These calculated values have been blurred a little, so none is exact.

Checked the approximate r²SCAN shift of the band offsets (AlAs less GaAs) for the AlAs/GaAs(001) heterojunction with an interfacial N_As defect (1.56×10¹⁴ per cm²) and got about 0.02 eV.
Density functional theory with approximate r²SCAN puts the binding energy (positive if they attract) (Mg_Si(0) + N_C(+1) → Mg_Si–N_C(+1)) for Mg on Si's site next to N on C's site in 4H-SiC (P63mc) at about 0.5 eV.
For the upper bound on the migration barrier (in all three dimensions) of Be migration by the interstitial mechanism in Si3N4 (P63/m, β-phase, charge +2), approximate r²SCAN yields 1.0 eV.
Within the approximate HSE approximation, the binding energy (positive if they attract) (Ag_Zn(-1) + N_O(0) → Ag_Zn–N_O(-1)) for Ag on Zn's site next to N on O's site in wurtzite ZnO (P63mc) takes the value about 0.8 eV.
For the B-on-Si defect in atomic layer 3 (site 4, next to 4 Si atoms) of the Si/amorphous Ti0.50Si0.50 junction, sample 14, we find the approximate r²SCAN (Ansatz, on VASP's structure) segregation energy from the bulk to be about -0.54 eV.
